Estimates, from a fitted model

# ML-estimated temperature of fusion [K]; ML-estimated highest phonon frequency [wavenumbers]; ML-estimated characteristic Debye temperature [K]; ML-estimated thermal conductivity κ [W/(m K)]
Sb2Rh3TeS: 1321 340 248 5.6
Ni2Ti: 1535 334 440 14.5
CsFeSe2: 1123 283 159 1.90
Rb9TlAs6F28: 650 612 190 0.63
K2InBSe4: 881 753 164 0.86
Os0.92Ru0.08O2: 1848 746 460 32.6
Tl(In3Se4)2: 1010 210 170 0.74
Na2Eu2GeF12: 974 625 304 1.87
CoSbTe2: 1037 229 238 2.30
orthorhombic AlCl5 [#62]: 246 575 164 1.20
BaGa2SiSe6: 1228 447 220 0.65
Na2Ca3S4O12: 1011 1054 388 1.87
PrBiO3: 1662 586 277 1.27
EuGeCuSe3: 1125 265 210 1.16
Cs1.17Rb0.83: 314 135 45.1 19.0
Nd2Mg3Sb4: 1443 243 241 2.14
VSiPd2: 1559 291 253 9.7
AsLiNa2: 1049 360 338 2.38
K6La3OsCl19: 866 289 189 0.77
CoSbRu2: 1624 236 343 35.2
Tl4BiTe3: 828 119 118 0.51
Co2Ge3: 1158 315 381 11.1
Nb2O11S3: 773 1178 302 3.39
AsF3: 299 686 186 1.29
Rb10Ba3Mg3P6O26: 1449 1018 353 1.29
palladium tetrachloride: 386 427 166 3.26
Ir2Co9: 1715 259 395 73
Ge2Se: 883 271 239 4.52
cubic CeSn [#227]: 1737 151 204 3.51
CsFeO2: 1533 708 283 3.13
Cs3La2Ni3I15: 830 201 103 0.458
RbCaI3: 845 179 125 0.64